According to ML-hybrid DFT (HSE06), Cs₅NpO₅ [C2/m, No. 12] has a predicted VBM–CBM gap of 2.05 eV.

At the ML-r²SCAN+rVV10 level, Mg₃Nb₆O₁₁(011̄2) [P3̄m1] on BaZnF₄(010) [Cmc2₁] (remark: this method failed a lab check) shows a W_sep of 1.15 J/m².